Crystal	Space group	Functional	ε2 at 0.75 eV excluding the intraband (Drude) term
Au3PtSb4Sr2	Pm-3n, cubic	ML-DFT (r2SCAN)	39
Sr2Pt2Ca15	R-3m	ML-DFT (r2SCAN)	39